Estimates, from a fitted model

For each compound: ML-estimated high-frequency relative permittivity; ML-estimated band gap energy [eV]; ML-estimated θ_D [K]; ML-estimated volume per atom [Å³]; ML-estimated shear modulus [gigapascals]
Na2FeF5 | 2.02, 3.72, 390, 12.94, 24.0
V4CdSiS9 | 8.9, 0.79, 350, 18.15, 38.1
SrTaSe3F25 | 1.94, 5.53, 170, 15.62, 6.3
Rb2LaTaCr2O11 | 3.65, 2.35, 280, 16.72, 21.6
Yb2DyCl9 | 2.95, 3.95, 190, 27.5, 12.9
Al0.64Ga0.23In0.104NSn0.026 | 4.57, 4.02, 710, 11.30, 107
lithium zinc orthosilicate | 2.75, 6.12, 600, 10.25, 51
Cd0.93Al0.07Cr2Se3.95 | 8.3, 1.28, 240, 22.1, 26.8
Rb7LiH4I3N11 | 2.94, 3.59, 170, 22.0, 7.4
MnH4Cl0.02Br1.98O2 | 3.03, 5.08, 240, 14.62, 11.1
SrS2O5 | 2.75, 4.67, 280, 15.26, 14.5
SmTeAsO | 11.4, 1.06, 230, 22.3, 29.0
Al0.63In0.37N | 4.81, 3.35, 620, 12.04, 96
ZnWO3 | 5.7, 1.38, 420, 10.87, 73
NaLiGa2S4 | 4.28, 3.81, 300, 21.2, 17.1
Ba2CaSm2P4O16 | 3.03, 7.05, 420, 13.61, 43.3
LiGePO5 | 2.86, 6.61, 600, 10.52, 60
Al0.6144B0.0256In0.13Ga0.23N (P63mc) | 4.58, 4.10, 700, 11.12, 108
Er2Zr2O7 | 4.18, 4.80, 510, 12.96, 93
Fe2Se3O8 | 3.91, 2.74, 280, 14.12, 17.5
CaTi4Ni3O12 | 5.6, 2.25, 660, 10.07, 105
Mg3In2P4 | 8.8, 1.66, 320, 22.4, 29.8
SrCaV2O7 | 3.61, 2.97, 400, 14.03, 33.3
LiNdV0.08P3.92O12 | 2.60, 4.87, 460, 12.69, 33.9
SrCoS2 | 6.4, 1.00, 290, 21.4, 28.1
P0.78Sb0.22 (R-3m) | 16.7, 0.79, 310, 21.1, 30.3
Rb2Ho4Ru2Se11 | 7.4, 0.62, 170, 26.2, 18.6
lutetium tribromide | 3.45, 5.25, 140, 33.2, 9.2
AlAs0.92N0.08 | 8.2, 1.90, 400, 21.5, 43.8
MnBi0.22Sb1.78Te4 | 30.0, 0.17, 170, 30.4, 17.2
GeP2S6 | 5.2, 2.78, 200, 24.5, 8.8
BaTi4Zn3O12 (Im-3) | 5.4, 3.12, 530, 10.94, 85